Calculated results with some random noise added

approximate HSE06 predicts that a Ge_Al substitution paired with a vacancy on the Al site in alpha-Al2O3 [R-3c] (remark: Ge_Al–v_Al(-4) may not be converged; Ge_Al–v_Al can rearrange into a lower defect) has a ε(-2/-4) measured down from the conduction band edge of 1.55 eV.
approximate HSE06 gives a complex of strontium at a hafnium site and tantalum at a hafnium site in polar orthorhombic HfO2 (remark: some electrons of Sr_Hf–Ta_Hf(-6) may be the host's own; Sr_Hf–Ta_Hf(-6) may not be converged; Sr_Hf–Ta_Hf(-7) may not be converged; some electrons of Sr_Hf–Ta_Hf(-7) may be the host's own) a ε(-6/-7) referenced to the valence band edge of 6.23 eV.
approximate HSE06 gives an Al atom occupying a Zr site paired with Ti at a Hf site in HfZrO4 [Pc] (an ordered alloy) a distance of the 0/-1 level below the conduction band of 4.27 eV.
approximate HSE06 predicts that a N interstitial beside P substituting for N in hexagonal GaN (remark: P_N–N_i(+5) has rearranged away from the named sites; P_N–N_i(+5) may not be converged; the host may rearrange around P_N–N_i(+5)) has a binding energy (Fermi level at the valence band's top) of 3.22 eV.